Approximate values from a learned model for known or invented materials (not simulated directly):

With ML-r2SCAN+rVV10, we obtain for C12H14N2 [P21] a 66 component of the elastic stiffness tensor in Voigt notation of 5 GPa.
With ML-DFT (r2SCAN), we obtain for CdNaBr3 [R-3] a r2SCAN band gap without spin-orbit coupling of 3.7 eV.
With ML-r2SCAN+rVV10, we obtain for TaCa3As3O [Pnma] a predicted derivative of the band gap with respect to ln V of 1.4 eV.
With ML-DFT (r2SCAN), we obtain for Ir4Pd3Mn [I4/mmm] an electronic density of states at the Fermi level N(E_F) of 1.1 per eV per atom.